Machine-learning estimates, not calculations

Q: What does estimated HSE give for Fe on Al's site next to Ti on Al's site in alpha-Al2O3 [R-3c]?
A: The binding energy (positive if they attract) (Fe_Al(-1) + Ti_Al(0) → Fe_Al–Ti_Al(-1)) is 0.32 eV.